Surrogate-model predictions

[surrogate HSE06] ferroelectric orthorhombic hafnium dioxide, Cu–Al defect pair (Cu_{i}–Al_{Hf}): binding energy (positive if they attract) (Al_Hf(0) + Cu_i(+2) → Al_Hf–Cu_i(+2)) = 1.19 eV
[surrogate HSE06] corundum (aluminium oxide), Na–C defect pair (Na_{Al}–C_{O}): binding energy (positive if they attract) (C_O(+4) + Na_Al(-1) → C_O–Na_Al(+3)) = 5.06 eV